Estimates for ideal, clean interfaces

{"compound": "tetragonal Hf2Ge (101)/monoclinic YTaO4 (010) stack", "method": "surrogate r2SCAN+rVV10", "remark": "this method failed a lab check: work of separation", "ideal work of separation [J m⁻²]": 1.35}